Machine-learning estimates, not calculations

Within ML-r²SCAN+rVV10, hexagonal Sc5Si3(10-10) deposited on B2 HoRh(110) is found to have a work of separation (WoS) of 2.97 J/m2.
Cmcm ZrGe2(021) on Cmcm LaRh(010) was studied in ML-r²SCAN+rVV10, where its work of separation (WoS) equals 2.04 J/m2.